Estimated by a model fitted to DFT

Within estimated r2SCAN+rVV10, TaAs(001) [I4<sub>1</sub>md] grown on Nb<sub>2</sub>C(100) [Pnma] is found to have an interface separation energy of 3.6 J/m^2. P63/mcm Nb5N6(0001) on Pm-3m TbHg(111) was studied in estimated r2SCAN+rVV10, where its interface separation energy equals 3.43 J/m^2. HoRh(110) [Pm-3m] grown on Pb<sub>3</sub>O<sub>4</sub>(100) [Pbam] was studied in estimated r2SCAN+rVV10 (remark: this method failed a lab check: work of separation), where its interface separation energy equals 3.1 J/m^2. LaCuO<sub>3</sub>(01-12) [R-3c] grown on PtSb(10-10) [P6<sub>3</sub>/mmc] was studied in estimated r2SCAN+rVV10, where its interface separation energy equals 2 J/m^2. Pt<sub>2</sub>Ge(11-21) [P-62m] grown on K<sub>2</sub>SO<sub>4</sub>(100) [Pnma] was studied in estimated r2SCAN+rVV10 (remark: this method failed a lab check: work of separation), where its interface separation energy equals 0.38 J/m^2. Cmce LaOS(110) on P-3m1 MgBr2(0001) was studied in estimated r2SCAN+rVV10, where its interface separation energy equals 0.29 J/m^2. Within estimated r2SCAN+rVV10, Nb<sub>2</sub>C(100) [Pnma] grown on SrO(100) [Fm-3m] (remark: this method failed a lab check: work of separation) is found to have an interface separation energy of 1.28 J/m^2. Within estimated r2SCAN+rVV10, Mg(10-10) [P6<sub>3</sub>/mmc] grown on Ti<sub>6</sub>Ge<sub>5</sub>(110) [Ibam] is found to have an interface separation energy of 1.93 J/m^2. GaAs(110) [F-43m] grown on Ba<sub>3</sub>MgNb<sub>2</sub>O<sub>9</sub>(11-20) [P-3m1] was studied in estimated r2SCAN+rVV10, where its interface separation energy equals 1.03 J/m^2. Mo<sub>2</sub>C(101) [Pbcn] grown on Mg<sub>2</sub>SiO<sub>4</sub>(100) [Pnma] was studied in estimated r2SCAN+rVV10 (remark: this method failed a lab check: work of separation), where its interface separation energy equals 1.62 J/m^2. SrRuO<sub>3</sub>(010) [Pnma] grown on Zr<sub>5</sub>Si<sub>3</sub>(10-10) [P6<sub>3</sub>/mcm] was studied in estimated r2SCAN+rVV10, where its interface separation energy equals 4.93 J/m^2. Within estimated r2SCAN+rVV10, MoC(11-20) [P-6m2] grown on LaS(100) [Fm-3m] is found to have an interface separation energy of 2.07 J/m^2. Within estimated r2SCAN+rVV10, R-3m KHoS2(0001) on R-3m MgAl2Se4(0001) is found to have an interface separation energy of 0.2 J/m^2. Within estimated r2SCAN+rVV10, CuS<sub>2</sub>(100) [Pa-3] grown on ScGe(010) [Cmcm] is found to have an interface separation energy of 2.06 J/m^2. Within estimated r2SCAN+rVV10, Pm-3m CoGa(111) on Pnma NiSi(001) is found to have an interface separation energy of 4.01 J/m^2. P6/mmm TaB2(10-12) on P42/mnm MgF2(110) was studied in estimated r2SCAN+rVV10 (remark: this method failed a lab check: work of separation), where its interface separation energy equals 1.25 J/m^2. Within estimated r2SCAN+rVV10, LaPd<sub>3</sub>(100) [Pm-3m] grown on Hf<sub>3</sub>Al<sub>3</sub>C<sub>5</sub>(0001) [P6<sub>3</sub>/mmc] is found to have an interface separation energy of 3.99 J/m^2. Hf<sub>3</sub>Si<sub>2</sub>(100) [P4/mbm] grown on ThN(100) [Fm-3m] was studied in estimated r2SCAN+rVV10, where its interface separation energy equals 2.97 J/m^2. a Cu(001)/Li<sub>3</sub>PO<sub>4</sub>(110) stack was studied in estimated r2SCAN+rVV10 (remark: this method failed a lab check: a work of adhesion's change between two substrates), where its work of interfacial separation per unit area equals 0.6 J/m^2. Within estimated r2SCAN+rVV10, NbN(10-11) [P-6m2] grown on CaHI(001) [P4/nmm] (remark: this method failed a lab check: work of separation) is found to have an interface separation energy of 0.79 J/m^2. P4/mbm Nb3Si2(100) on I4/m Ta4N5(001) was studied in estimated r2SCAN+rVV10, where its interface separation energy equals 3.35 J/m^2. SrTiO<sub>3</sub>(110) [Pm-3m] grown on Rb<sub>2</sub>PtC<sub>2</sub>(10-10) [P-3m1] was studied in estimated r2SCAN+rVV10, where its interface separation energy equals 0.47 J/m^2. Within estimated r2SCAN+rVV10, Co<sub>2</sub>FeAl(110) [Fm-3m] grown on YPt<sub>3</sub>(111) [Pm-3m] is found to have an interface separation energy of 3.56 J/m^2. P63/mmc MoSe2(0001) on R-3m RbErO2(0001) was studied in estimated r2SCAN+rVV10, where its interface separation energy equals 0.3 J/m^2. TaB<sub>2</sub>(0001) [P6/mmm] grown on PtSi(101) [Pnma] was studied in estimated r2SCAN+rVV10, where its interface separation energy equals 4.27 J/m^2. Within estimated r2SCAN+rVV10, TaN(10-10) [P-6m2] grown on In<sub>4</sub>Se<sub>3</sub>(010) [Pnnm] (remark: this method failed a lab check: work of separation) is found to have an interface separation energy of 0.4 J/m^2. Within estimated r2SCAN+rVV10, HoTl(100) [Pm-3m] grown on SmSF(001) [P4/nmm] (remark: this method failed a lab check: work of separation) is found to have an interface separation energy of 2.22 J/m^2. Within estimated r2SCAN+rVV10, VN(100) [Fm-3m] grown on InBr(010) [Cmcm] (remark: this method failed a lab check: work of separation) is found to have an interface separation energy of 0.49 J/m^2. KLaTe<sub>2</sub>(10-14) [R-3m] grown on OsSi(100) [P2<sub>1</sub>3] was studied in estimated r2SCAN+rVV10, where its interface separation energy equals 1.82 J/m^2. Within estimated r2SCAN+rVV10, Pd(001) on YTaO4(−111) (M′-fergusonite structure) (remark: this method failed a lab check: a work of adhesion's change between two substrates) is found to have a work of interfacial separation per unit area of 1.06 J/m^2. Li<sub>3</sub>Sb(110) [Fm-3m] grown on TlBr(110) [Pm-3m] was studied in estimated r2SCAN+rVV10, where its interface separation energy equals 0.73 J/m^2. CoPt(001) [P4/mmm] grown on PrSF(001) [P4/nmm] was studied in estimated r2SCAN+rVV10 (remark: this method failed a lab check: work of separation), where its interface separation energy equals 2.17 J/m^2.